Estimated by a model fitted to DFT

| formula | symmetry | case | functional | result |
|---|---|---|---|---|
| wurtzite GaN | - | nearest-neighbor pair of substitutional Zn on the Ga sublattice and Y substituting for Ga | ML-HSE06 | pair binding energy at total charge -1 0.05 eV |
| monoclinic HfO2 | P21/c | Re substituting for Hf paired with an extra, interstitial H atom | ML-predicted HSE06 | stabilization energy of the pair in Re_Hf(-1) + H_i(-1) → Re_Hf–H_i(-2) 0.25 eV |